Rough figures, taken from calculations and perturbed at random.

When substitutional Be on the Al or Ga site at the AlAs/GaAs(001) heterointerface (1.56×10¹⁴ atoms/cm²) is treated with approximate DFT-HSE06, the site energy when replacing gallium in the second atomic layer of GaAs, with the main interface site taken as zero is about 0.1 eV.
For the energy change on moving from the main interface site to an interstitial site in the interface of H as an interstitial at the interface of Ge on Si0.25Ge0.75(001) (1.59×10¹⁴ per cm²) (remark: the alloy is an ordered stand-in), approximate DFT-HSE06 yields 0.0 eV.
If approximate DFT-r2SCAN is used for Bi in place of N at the interface of In0.25Ga0.75N on GaN(0001) (2.85×10¹⁴ per cm²), the resulting energy change on moving the dopant from the main interface site to the N site in the sixth atomic layer on the GaN side is about 0.68 eV.
Here the energy for Ge-site substitution in the second atomic layer of Ge with respect to the main interfacial site for the Ge/Si(001) heterostructure with an interfacial Ge or Si atom replaced by Mg (1.69×10¹⁴ atoms/cm²) is given by approximate DFT-r2SCAN as about -0.03 eV.
Evaluating the ΔE vs. main interface site (As site, GaAs atomic layer 8) for the Al$_{0.25}$Ga$_{0.75}$As/GaAs(001) heterojunction with an interfacial N_As defect (1.56×10¹⁴ atoms/cm²) with approximate DFT-r2SCAN gives 0.35 eV.
For the energy for Si-site substitution in the second atomic layer of Si with respect to the main interfacial site for the Ge/Si(111) heterostructure with an interfacial Ge or Si atom replaced by Be (1.95×10¹⁴ atoms/cm²), the approximate DFT-r2SCAN value is about 0.9 eV.
In this work, the ΔE vs. main interface site (Ga site, GaSb atomic layer 8) for the InAs/GaSb(001) heterojunction with an interfacial Be_Ga defect (1.33×10¹⁴ atoms/cm²) at the approximate DFT-r2SCAN level is 0.08 eV.
